# Predictions of a model fitted to DFT

At the ML-r²SCAN+rVV10 level, amorphous Ca40Si39Zn21 oxynitride with 33% N (remark: a learned potential made the glass) shows an energy of formation from the elements of -2.3 eV per atom.